Estimated by a model fitted to DFT

With ML-estimated r2SCAN+rVV10, we obtain for Pt3Sn(111) on B-ended HfB2(0001) (aluminium diboride structure) (remark: this method has passed no lab check, and failed one on pairs that react) a work of separation of 3.5 J/m^2. With ML-estimated r2SCAN+rVV10, we obtain for the BaMg$_2$P$_2$(10-11)/tetragonal ZrO$_2$(100) interface a work of separation of 1.07 J/m^2.